A fitted model's guesses for materials that may not exist:

formula; symmetry; functional; result
(010) CaTm₂ScZn₂ surface; Pnma, orthorhombic; ML-GGA-PBEsol; E_vac − E_F 3.2 eV
ZnS(110)–Pt₂Si interface; -; ML-r²SCAN; interface energy per unit area 1.3 J m-2